Estimates, from a fitted model

# ML-estimated formation enthalpy [eV/atom]; ML-estimated bulk modulus [GPa]; ML-estimated thermal conductivity [W/(cm K)]
RbCa<sub>2</sub>B<sub>5</sub>H<sub>20</sub> -0.34, 19.8, 0.0276
BaPO<sub>2.9</sub> -3.1, 56, 0.0272
YbTe<sub>2</sub> -1.2, 53, 0.076
CaP<sub>5</sub> -0.50, 38.4, 0.0369
Nb3.6Ge0.4 -0.15, 180, 0.110
MnO3 -1.0, 26.4, 0.0500
NdTm<sub>2</sub>HO<sub>4</sub> -3.4, 131, 0.0189
HfAl<sub>1.64</sub>Zn<sub>1.36</sub> -0.46, 107, 0.457
Nd<sub>2</sub>Hg -0.40, 48.2, 0.079
Al<sub>3</sub>C<sub>5</sub> 0.05, 156, 0.163
S2Te2SbBr3 (Cmcm) -0.28, 15.9, 0.0072
Sb<sub>3</sub>Se<sub>5</sub> -0.25, 30.3, 0.0101
As3Fe2 -0.22, 113, 0.0384
SmTl2Cd2I3Br6 -1.2, 17.1, 0.00314
Rb6Nd2ScI15 -1.6, 11.8, 0.00388
BiP -0.02, 43.8, 0.077
K<sub>3</sub>Mn<sub>3</sub>NiCl<sub>11</sub> -1.7, 22.7, 0.0105
BaNi<sub>2</sub>Br<sub>6</sub> -1.3, 21.0, 0.0104
BaMg(TiO3)2 -3.3, 125, 0.0285
KZnP<sub>3</sub>O<sub>9</sub> -2.4, 36.1, 0.0170
Ta<sub>2</sub>Ga<sub>5</sub> -0.22, 131, 0.130
Cs<sub>3</sub>Pr<sub>2</sub>Br<sub>9</sub> -2.2, 14.7, 0.00406
TmZn4 -0.36, 80, 0.325
GaFeBr<sub>5</sub> -0.9, 13.9, 0.0099